The (0001) surface of PaI3 (space group R-3m) was studied in an ML model of the study of adsorption in HSE06 (starting from r2SCAN's structures), where its adsorption energy of S by HSE06 equals -0.02 eV.
Within ML-RPBE, the (111) surface of La2Pd (space group Fd-3m) is found to have an adsorption energy of O by RPBE of -3.29 eV.
Within ML-r²SCAN, the (10-1) surface of Mo3Tc2AlY3O6 (space group P-1) is found to have an adsorption energy of H2O by r2SCAN of -0.97 eV.
Within ML-RPBE, the (101) surface of SnPdLi (space group Pmmn) is found to have an adsorption energy of H by RPBE of 0.00 eV.
The (001) surface of LiNi2Hf3O12 (space group P-1) was studied in ML-RPBE, where its adsorption energy of CO by RPBE equals -0.61 eV.
Within ML-r²SCAN, the (111) surface of Cr3Mn2Ti11B16 (space group Amm2) is found to have an adsorption energy of O by r2SCAN of -2.56 eV.
Within ML-r²SCAN, the (010) surface of In15PtTe15 (space group Pmn21) is found to have an adsorption energy of H by r2SCAN of -0.39 eV.
Within an ML model of the study of adsorption in HSE06 (starting from r2SCAN's structures), the (100) surface of Sc4CuNi3 (space group I4/mmm) is found to have an adsorption energy of H by HSE06 of -1.00 eV.
The (11-20) surface of BiCoNb (space group P6_3/mmc) was studied in an ML model of the study of adsorption in HSE06+D4 (starting from r2SCAN's structures), where its adsorption energy of O by HSE06+D4 equals -1.47 eV.
The (001) surface of AgPt7Mg2 (space group Amm2) was studied in ML-r²SCAN, where its adsorption energy of Cl by r2SCAN equals -0.87 eV.
The (20-1) surface of Co2Sc (space group C2/m) was studied in ML-r²SCAN, where its adsorption energy of S by r2SCAN equals -3.21 eV.
Within ML-RPBE, the (11-20) surface of In4CdSb4S (space group R3m) is found to have an adsorption energy of S by RPBE of 0.17 eV.
Within ML-RPBE, the (112) surface of U7ThMn2N16 (space group P4/mmm) is found to have an adsorption energy of N by RPBE of 0.37 eV.
The (111) surface of GaPt4Sm (space group F-43m) was studied in ML-RPBE, where its adsorption energy of C by RPBE equals 2.50 eV.
Within ML-BEEF-vdW, on RPBE's structures, the (101) surface of Al3Ga6B3W4 (space group C2/m) is found to have an adsorption energy of O by BEEF-vdW of -1.43 eV.
The (012) surface of BaIrB (space group Fmmm) was studied in ML-RPBE, where its adsorption energy of O by RPBE equals -1.68 eV.
Within ML-RPBE, the (112) surface of AlGaP2 (space group P-4m2) is found to have an adsorption energy of Cl by RPBE of -0.45 eV.
The (151) surface of AlGaV4 (space group Cmmm) was studied in ML-RPBE, where its adsorption energy of H by RPBE equals -0.90 eV.
Within ML-BEEF-vdW, on RPBE's structures, the (10-13) surface of ReTiC2 (space group P-3m1) is found to have an adsorption energy of H by BEEF-vdW of -0.59 eV.
Within ML-RPBE, the (11-2) surface of Sr2CoZn2 (space group C2/m) is found to have an adsorption energy of OH by RPBE of -1.60 eV.
Within ML-RPBE, the (10-10) surface of Tb4ZnAs2 (space group P6/mmm) is found to have an adsorption energy of N by RPBE of -1.89 eV.
Within ML-r²SCAN, the (210) surface of AlPtCd (space group Pnma) is found to have an adsorption energy of O by r2SCAN of -0.89 eV.
The (110) surface of Ba3Al4Te3Se7 (space group Ibam) was studied in an ML model of the study of adsorption in HSE06 (starting from r2SCAN+rVV10's structures), where its adsorption energy of H by HSE06 equals 0.40 eV.
The (121) surface of ZnPd2Ba2 (space group Immm) was studied in ML-r²SCAN, where its adsorption energy of H2O by r2SCAN equals -0.73 eV.
Within ML-RPBE, the (100) surface of ZrHf3N2 (space group C2/m) is found to have an adsorption energy of H by RPBE of -1.24 eV.
The (100) surface of Pd3Mg (space group P42/n) was studied in ML-RPBE, where its adsorption energy of H by RPBE equals -0.39 eV.
The (110) surface of TcZr4 (space group I4/m) was studied in ML-RPBE, where its adsorption energy of H by RPBE equals -0.90 eV.
Within an ML model of the study of adsorption in HSE06 (starting from r2SCAN's structures), the (310) surface of ZnAg3 (space group Pm-3m) is found to have an adsorption energy of CO by HSE06 of -0.24 eV.
Within ML-RPBE, the (001) surface of Cu2VS4 (space group P-42m) is found to have an adsorption energy of C by RPBE of 4.04 eV.
The (100) surface of Co2FeAg (space group P4/mmm) was studied in an ML model of the study of adsorption in HSE06+D4 (starting from r2SCAN's structures), where its adsorption energy of F by HSE06+D4 equals -1.02 eV.
The (111) surface of Al3CdSb3Te (space group Pmm2) was studied in ML-RPBE, where its adsorption energy of OH by RPBE equals -0.58 eV.
Within ML-r²SCAN, the (150) surface of NbPd5Pt6 (space group Immm) is found to have an adsorption energy of N by r2SCAN of -0.23 eV.